ML estimates for possibly hypothetical materials:

When the In vacancy in ordered Cs0.25Na0.75InTe2 (space group Cc, no. 9) (in the growth that favours it most) is calculated with ML-r2SCAN+rVV10 with HSE06 band edges (remark: further charges may be stable), the formation energy (EF = Eg/2) is 1.5 eV. We ran ML-r2SCAN+rVV10 with HSE06 band edges on F replacing Te in MnTeO4 (space group R-3m, no. 166) (in the growth that favours it most) (remark: further charges may be stable) and found that its formation energy (EF = Eg/2) is 4.1 eV. When Lu replacing Ti in TiAs2O7 (space group C2/c, no. 15) (in the growth that favours it most) is calculated with ML-r2SCAN with HSE06 band edges (remark: further charges may be stable), the formation energy (EF = Eg/2) is 1.9 eV. We ran an ML model of the study of a defect (r2SCAN+rVV10, against HSE06's band edges) on interstitial Al in W2MoCl6 (space group Cmce) (remark: further charges may be stable) and found that its defect formation energy at mid-gap under the most favorable growth conditions is 3.4 eV. When the Si vacancy in BaScSi2GeO8 (space group P-1, no. 2) (in the growth that favours it most) is calculated with ML-r2SCAN with HSE06 band edges (remark: further charges may be stable), the formation energy (EF = Eg/2) is 4.3 eV. When the Cd vacancy in ordered Hg0.25Cd0.75Se (space group Pmn21, no. 31) (in the growth that favours it most) is calculated with ML-r2SCAN+rVV10 with HSE06 band edges (remark: further charges may be stable), the formation energy (EF = Eg/2) is 1.6 eV. We ran ML-r2SCAN with HSE06 band edges on a Sr-on-C antisite in C2H7O8PSr (space group P21/c, no. 14) (in the growth that favours it most) (remark: further charges may be stable) and found that its formation energy (EF = Eg/2) is 3.2 eV. When Nb replacing W in BaW2TeO9 (space group P21, no. 4) (in the growth that favours it most) is calculated with ML-r2SCAN with HSE06 band edges (remark: further charges may be stable), the formation energy (EF = Eg/2) is 1.0 eV. When interstitial H in Hg2CdTe2S (space group Cmc21) is calculated with an ML model of the study of a defect (r2SCAN+rVV10, against HSE06's band edges) (remark: further charges may be stable), the defect formation energy at mid-gap under the most favorable growth conditions is 1.0 eV. When Ta replacing Mo in Rb3MoN3 (space group Cmcm, no. 63) (in the growth that favours it most) is calculated with ML-r2SCAN with HSE06 band edges (remark: further charges may be stable), the formation energy (EF = Eg/2) is 0.9 eV. When Co on In's site in Rb5InPb8 (space group R-3m) (in the growth that favours it most) is calculated with ML-r2SCAN with HSE06 band edges (remark: further charges may be stable), the formation energy (EF = Eg/2) is 1.3 eV. When the Cu interstitial in LiZnAs (space group F-43m, no. 216) is calculated with an ML model of the study of a defect (r2SCAN, against HSE06's band edges) (remark: further charges may be stable), the defect formation energy at mid-gap under the most favorable growth conditions is 1.7 eV. We ran ML-r2SCAN with HSE06 band edges on Ti replacing Ta in InTaO4 (space group P2/c, no. 13) (in the growth that favours it most) (remark: further charges may be stable) and found that its formation energy (EF = Eg/2) is 0.3 eV. We ran ML-r2SCAN+rVV10 with HSE06 band edges on Eu on Cd's site in HgCdSeS (space group R3m) (in the growth that favours it most) (remark: further charges may be stable) and found that its formation energy (EF = Eg/2) is 1.1 eV. We ran an ML model of the study of a defect (r2SCAN, against HSE06's band edges) on the Zn interstitial in ordered Mg0.5Cd0.5SiP2 (space group I-4, no. 82) (remark: further charges may be stable) and found that its defect formation energy at mid-gap under the most favorable growth conditions is 2.1 eV. We ran ML-r2SCAN with HSE06 band edges on the Pb vacancy in PbSiTeO6 (space group P312, no. 149) (in the growth that favours it most) (remark: further charges may be stable) and found that its formation energy (EF = Eg/2) is 1.4 eV. We ran ML-r2SCAN with HSE06 band edges on the Li interstitial in carlfriesite (CaTe3O8) (in the growth that favours it most) (remark: further charges may be stable) and found that its formation energy (EF = Eg/2) is 0.7 eV. When Zr replacing Hf in ordered Ti0.5Hf0.5O2 (space group I41md, no. 109) (in the growth that favours it most) is calculated with ML-r2SCAN with HSE06 band edges (remark: further charges may be stable), the formation energy (EF = Eg/2) is 0.3 eV. We ran ML-r2SCAN with HSE06 band edges on Cl replacing O in KBePO4 (space group Pna21, no. 33) (in the growth that favours it most) (remark: further charges may be stable) and found that its formation energy (EF = Eg/2) is 2.3 eV. We ran ML-r2SCAN with HSE06 band edges on a Ta interstitial in MgTa4Al3Fe3IrRu4 (space group P1, no. 1) (in the growth that favours it most) (remark: further charges may be stable) and found that its formation energy (EF = Eg/2) is 4.3 eV. We ran ML-r2SCAN+rVV10 with HSE06 band edges on O on As's site in Ca2GeAs2 (space group P21/c) (in the growth that favours it most) (remark: further charges may be stable) and found that its formation energy (EF = Eg/2) is 1.8 eV. When Ga replacing Al in ordered AgAlTe1.5S0.5 (space group C2, no. 5) (in the growth that favours it most) is calculated with ML-r2SCAN+rVV10 with HSE06 band edges (remark: further charges may be stable), the formation energy (EF = Eg/2) is 0.1 eV. When Fe replacing Al in HgAl2S4 (space group Fd-3m, no. 227) (in the growth that favours it most) is calculated with ML-r2SCAN with HSE06 band edges (remark: further charges may be stable), the formation energy (EF = Eg/2) is 0.5 eV. We ran an ML model of the study of a defect (r2SCAN+rVV10, against HSE06's band edges) on B replacing C in C10H16Cl6 (space group C2/c, no. 15) (remark: further charges may be stable) and found that its defect formation energy at mid-gap under the most favorable growth conditions is 2.4 eV. When the O vacancy in SrTi2O5 (space group Cmcm, no. 63) (in the growth that favours it most) is calculated with ML-r2SCAN with HSE06 band edges (remark: further charges may be stable), the formation energy (EF = Eg/2) is -2.2 eV. When Ti on S's site in BaGeSiS4 (space group P21/m) (in the growth that favours it most) is calculated with ML-r2SCAN+rVV10 with HSE06 band edges (remark: further charges may be stable), the formation energy (EF = Eg/2) is 3.8 eV. We ran an ML model of the study of a defect (r2SCAN, against HSE06's band edges) on the H interstitial in pyrite-type ZnS2 (remark: further charges may be stable) and found that its defect formation energy at mid-gap under the most favorable growth conditions is 1.1 eV. We ran ML-r2SCAN with HSE06 band edges on Mg replacing Al in AgZn2AlS4 (space group I-42m, no. 121) (in the growth that favours it most) (remark: further charges may be stable) and found that its formation energy (EF = Eg/2) is 0.2 eV. When the Cu vacancy in Cu2BeSiTe4 (space group I-42m, no. 121) (in the growth that favours it most) is calculated with ML-r2SCAN+rVV10 with HSE06 band edges (remark: further charges may be stable), the formation energy (EF = Eg/2) is -0.1 eV. We ran ML-r2SCAN with HSE06 band edges on the H interstitial in NaCd2InS4 (space group I-42m, no. 121) (in the growth that favours it most) (remark: further charges may be stable) and found that its formation energy (EF = Eg/2) is 1.0 eV. When the Cd interstitial in CuBe2InTe4 (space group I-42m, no. 121) is calculated with an ML model of the study of a defect (r2SCAN, against HSE06's band edges) (remark: further charges may be stable), the defect formation energy at mid-gap under the most favorable growth conditions is 3.1 eV. When Al on Ge's site in ZnGeAs2 (space group I-42d) (in the growth that favours it most) is calculated with ML-r2SCAN with HSE06 band edges (remark: further charges may be stable), the formation energy (EF = Eg/2) is -0.2 eV.